The following values are all machine-learning estimates of the named functional's results, rather than calculations or measurements. Some random noise has been added.

In the case of the Ba–Pd complex (Ba$_{\mathrm{Ge}}$–Pd$_{\mathrm{Ge}}$) in diamond-cubic Ge (Fd$\bar{3}$m), the binding energy of the complex (neutral pair from neutral constituents, > 0 is attractive) from estimated HSE is 2.21 eV.
Our estimated HSE estimate of the overall cluster binding energy (all species neutral, positive when more stable than the fully separated parts) for a vacancy with one Bi and three B on neighbouring lattice sites in α-germanium is 2.3 eV.
For a system consisting of a Mn_i-Al_i pair in zinc-blende Si0.5Ge0.5 (F-43m, ordered arrangement of the alloy atoms), the estimated HSE Eb (neutral pair from neutral constituents, isolated defects minus complex) is about 1.21 eV.
At the estimated HSE level, the E_bind (positive if bound) for neutral pair from neutral constituents for interstitial Li next to interstitial Ta in zinc-blende SiGe (F-43m, an ordered alloy) is 0.56 eV.
The binding energy (positive if they attract) (between neutral defects) for the Fe interstitial neighboring Nb at a substitutional site in diamond cubic Si (Fd$\bar{3}$m, #227), according to estimated HSE, is 2.1 eV.
For Br on Ge's site next to interstitial Co in diamond-cubic Ge (Fd-3m), estimated HSE gives the binding energy (positive if bound) for neutral pair from neutral constituents as 1.55 eV.
The estimated HSE interstitial trapping energy (energy before capture minus energy after, neutral charge states throughout) for the SV complex in Si-I after capturing interstitial scandium is about 3.3 eV.
The estimated HSE result for the E_b (positive if bound) for neutral pair from neutral constituents of bromine incorporated on the silicon sublattice adjacent to boron incorporated on the silicon sublattice in zincblende Si₀.₅Ge₀.₅ (ordered alloy) is 1.45 eV.
Question: For an In substitutional adjacent to interstitial Au in diamond cubic silicon, what is the E_b (neutral defects, positive if bound) in estimated HSE? Answer: 1.28 eV.
